Machine-learning estimates, not calculations

Crystal, Method, Remark, Ideal work of separation [J m-2]
Nb3S4(10-10)/tetragonal GeO2(100), ML-predicted r²SCAN+rVV10, this method failed a lab check: work of separation, 1.51
Im-3m W(110) on Cmcm TaB(001), ML-predicted r²SCAN+rVV10, -, 5.48
PtGe(001)/ZnGeN2(010), ML-predicted r²SCAN+rVV10, this method failed a lab check: work of separation, 2.2
Cr(111)/TiC(100), ML-predicted r²SCAN+rVV10, -, 3.09
YGe(001)/hexagonal YSi2(11-20), ML-predicted r²SCAN+rVV10, -, 1.45
P63/mmc MoTe2(0001) on Fm-3m SnF3(111), ML-predicted r²SCAN+rVV10, -, 0.16
Zr(0001)/Fe(110), ML-predicted r²SCAN+rVV10, -, 4.43
SiC2N4(100)/ZnSb2O6(100), ML-predicted r²SCAN+rVV10, -, 1.98
SnO2(110)/Ca3SiO(001), ML-predicted r²SCAN+rVV10, -, 2.24
SnWO4(010)/Li2O(111), ML-predicted r²SCAN+rVV10, -, 0.25
Pt(111)/YOF(01-12), ML-predicted r²SCAN+rVV10, this method failed a lab check: work of separation, 1.16
ZrSi(010)/ZrOS(100), ML-predicted r²SCAN+rVV10, this method failed a lab check: work of separation, 1.32
Y5Ge3(10-10)/Pt6Si5(001), ML-predicted r²SCAN+rVV10, -, 3.27
ScAl3(110)/BaAg5(0001), ML-predicted r²SCAN+rVV10, -, 1.97
Mo5Si3(110)/Li(110), ML-predicted r²SCAN+rVV10, -, 2.32
FeB(001)/Li2Se(110), ML-predicted r²SCAN+rVV10, this method failed a lab check: work of separation, 0.9
Pd2Ge(10-10)/ZrPtGe(001), ML-predicted r²SCAN+rVV10, -, 3.06
Ce(111) coating on MnP-type NiGe(011), ML-predicted r²SCAN+rVV10, "this method has passed no lab check, and failed one on pairs that react", 3.1
hexagonal Co(10-11)/LaBr3(10-10), ML-predicted r²SCAN+rVV10, this method failed a lab check: work of separation, 0.5
Sr2In2O5(100)/MgRh2O4(100), ML-predicted r²SCAN+rVV10, -, 3.17
CaZn2As2(10-11)/Ca3BN3(110), ML-predicted r²SCAN+rVV10, -, 0.79
Fm-3m Au(100) on P63/mmc Ti2AlC(0001), ML-predicted r²SCAN+rVV10, -, 4.34
Pbcn W2C(101) on C2/m As2Te3(001), ML-predicted r²SCAN+rVV10, this method failed a lab check: work of separation, 2.71
Ta4N5(100)/Th2N2Te(101), ML-predicted r²SCAN+rVV10, this method failed a lab check: work of separation, 1.94